Output of a DFT surrogate for possibly hypothetical materials (not first-principles results):

Calculations on TiTa₂Fe₃ (P4/mmm) with ML-r²SCAN yield an electrical resistivity at 300 K of 20.9 micro-ohm cm.
Calculations on Ba₇Sr₂₁In₅Sn (R3̄c) with ML-r²SCAN yield an electrical resistivity at 300 K of 132 micro-ohm cm.
Calculations on K2Na2Ta3WO12 (R3m) with ML-r²SCAN yield an electrical resistivity at 300 K of 39.0 micro-ohm cm.
With ML-r²SCAN, we obtain for SrAu₂As₂ (I4/mmm) an electrical resistivity at 300 K of 64 micro-ohm cm.